1. DyBi2O4I (P4/mmm), F on O's site: ML-r2SCAN with HSE06 band edges (remark: further charges may be stable; 4f levels left out) (0/+) donor level above the valence band 2.11 eV